Estimates, from a fitted model

Columns: ML-estimated unit-cell parameter a [nm]; ML-estimated melting temperature [K]; ML-estimated Youngs modulus [GPa]
Rh2MnSn0.7Sb0.3 [Fm-3m] 0.646 1578 160
Pr2BO2 [I4/mmm] 0.4488 2093 150
Ti0.08Ge0.92O2 [P42/mnm] 0.4465 1572 350
Ru0.7Au0.3 [P63/mmc] 0.3034 1782 280
Gd0.9Tb0.1Rh2 [Fd-3m] 0.776 1824 150
CeGeTl [I41md] 0.4503 1397 90
Sr2Te7Sb2 [Fd-3m] 0.963 944 38
KLa0.05Eu0.95O2 [R-3m] 0.3745 1900 100
Co3Pb2S2 [R-3m] 0.5368 1087 100
Gd10Ga3Ru [P63/mmc] 0.894 1296 69
YPdMg [P-62m] 0.756 1271 59
PrAlAg2 [Fm-3m] 0.706 1252 56
W2Sb [Fd-3m] 0.5862 2004 200
Mn2STl [I-4m2] 0.3991 1201 65
Na10Sn3P6 [P42/mnm] 0.796 952 42
MnNaCr3S6 [P31c] 0.773 1542 80
SrSe3 [P-421m] 0.725 1062 54